ML estimates for known or invented materials

ScHfC2N5 (P63/mmc, No. 194) | ML-r2SCAN+rVV10 | valence-band hole effective mass 1.09 m_e
PaMg2Rb3Se6 (P-1, No. 2) | ML-r2SCAN+rVV10 | valence-band hole effective mass 3.6 m_e
ordered GaTe0.5Se0.5 (P-6m2, No. 187) | ML-r2SCAN+rVV10 | valence-band hole effective mass 0.283 m_e
K4Bi3US8 (R-3m) | ML-r2SCAN+rVV10 | valence-band hole effective mass 27.0 m_e
PoO4Se (Ima2, No. 46) | ML-DFT (r2SCAN) | valence-band hole effective mass 2.02 m_e
FeO(PO4) (Cc) | ML-r2SCAN+U | valence-band hole effective mass 8.6 m_e
Ga2Mn2HfO8 (I-4, No. 82) | ML-DFT (r2SCAN) | valence-band hole effective mass 5.2 m_e
Mg2S2O4 (P2/c, No. 13) | ML-DFT (r2SCAN) | valence-band hole effective mass 1.87 m_e
In2Zn3Te6 (P1, No. 1) | ML-DFT (r2SCAN) | valence-band hole effective mass 0.54 m_e
AuLaO3 (Pbcm, No. 57) | ML-DFT (r2SCAN) | valence-band hole effective mass 2.49 m_e
BaPdSe2O8 (P-1, No. 2) | ML-DFT (r2SCAN) | valence-band hole effective mass 6.9 m_e
PbBeAg2Se4 (I-4, No. 82) | ML-HSE06 with spin-orbit coupling where it matters, averaged at 300 K, over all directions | HSE06 mean hole effective mass m_h* 0.68 m_e
SrBaSF2 (I4mm, No. 107) | ML-DFT (r2SCAN) | valence-band hole effective mass 1.57 m_e
C8H14AtNO2Si (P21) | ML-r2SCAN+rVV10 | valence-band hole effective mass 6.1 m_e
MnTlClF2 (P21/m, No. 11) | ML-r2SCAN+rVV10 | valence-band hole effective mass 5.4 m_e
Sn3Sc6K6B2Se22 (Pm, No. 6) | ML-r2SCAN+rVV10 | valence-band hole effective mass 1.69 m_e
WB2S4 (R3m, No. 160) | ML-DFT (r2SCAN) | valence-band hole effective mass 0.71 m_e
TaTiO4 (Pc, No. 7) | ML-r2SCAN+U | valence-band hole effective mass 8.9 m_e
ordered RbI0.25Br0.75 (Cmmm, No. 65) | ML-r2SCAN+rVV10 | valence-band hole effective mass 3.17 m_e
Fr2PuZnAg2Te5 (P21) | ML-r2SCAN+rVV10 | valence-band hole effective mass 1.15 m_e
FeAg2SiO4 (Fmm2, No. 42) | ML-r2SCAN+rVV10 | valence-band hole effective mass 7.1 m_e
Cu2MoO5 (P1) | ML-DFT (r2SCAN) | valence-band hole effective mass 7.6 m_e
C6Tl12CdO12Zn (P-1) | ML-r2SCAN+rVV10 | valence-band hole effective mass 2.28 m_e
SrLaCoO4 (Cmcm) | ML-r2SCAN+U | valence-band hole effective mass 3.4 m_e
C2H4Se2 (Pna21, No. 33) | ML-r2SCAN+rVV10 | valence-band hole effective mass 1.96 m_e
Cd2As2O7 (Imma) | an ML model of a calculation of effective masses (r2SCAN on HSE06's structure, without spin-orbit coupling) | average effective mass of holes 1.95 m_e
ThNa2Rb2Te4 (C2/m, No. 12) | ML-r2SCAN+rVV10 | valence-band hole effective mass 1.34 m_e
LuNbO8Te2 (Cmce, No. 64) | ML-DFT (r2SCAN) | valence-band hole effective mass 2.30 m_e
C3H4CuGe3S (P21/c) | ML-r2SCAN+rVV10 | valence-band hole effective mass 1.70 m_e
PtSr2TeO6 (C2/m, No. 12) | ML-DFT (r2SCAN) | valence-band hole effective mass 2.52 m_e
Ag2ZrCl6 (R-3) | ML-r2SCAN+rVV10 | valence-band hole effective mass 3.3 m_e
WRuBiGaYO10 (P42nm, No. 102) | ML-DFT (r2SCAN) | valence-band hole effective mass 2.47 m_e